crystal; symmetry; theory; elastic constant (C12) [GPa]
MnAu2Al; P63/mmc; ML-r2SCAN meta-GGA; 112
CrPSe2O2; C2/m; ML-r2SCAN+rVV10; 31
Zr2IrAl3; P63/mmc; ML-r2SCAN meta-GGA; 82
ScHfInGa; P4mm; ML-r2SCAN meta-GGA; 56
LuCr4Y8; I4/mmm; ML-r2SCAN meta-GGA; 25
Sr6Zn2CoP2N4; I-4; ML-r2SCAN meta-GGA; 40
Li2UI6; Cm; ML-r2SCAN+U; 7
CaYGa4; F-43m; ML-r2SCAN meta-GGA; 39
Cs2HfO3; P21/c; ML-r2SCAN meta-GGA; 26
NiB4; Cm; ML-r2SCAN meta-GGA; 118
ScHf5Rh6; Cmmm; ML-r2SCAN meta-GGA; 139
NbV2MoS8; Pmm2; ML-r2SCAN+rVV10; 25